Predictions of a model fitted to DFT (not calculations)

ML-r²SCAN predicts that tetragonal Hf<sub>6</sub>Al<sub>5</sub>Ga<sub>10</sub>W<sub>33</sub> [P4mm] has a rigidity modulus of 123 GPa.
ML-r²SCAN predicts that AgAu2Mo [P4/mmm] has a rigidity modulus of 41.9 GPa.
ML-r²SCAN+rVV10 gives the SrNbO<sub>3</sub> (100) (Pnma)/indium fluoride (0001) (R-3c) interface (remark: this method failed a lab check) an ideal work of separation of 2.78 J/m².
ML-r²SCAN+rVV10 predicts that a (110)-oriented surface of orthorhombic AgZnGaTe<sub>3</sub> [C222<sub>1</sub>] has an ionisation energy of 5.38 eV.